Estimates, from a fitted model

The ML-estimated elastic constant C11 associated with PdCa is 109 GPa.